Calculated results with some random noise added

Task: estimate the approximate HSE06 result for a nearest-neighbor pair of a hydrogen atom at an interstitial site and an indium atom occupying a hafnium site in monoclinic HfO2 [P21/c].
Answer: binding energy (positive if they attract) (Fermi level at the conduction band's bottom) 0 eV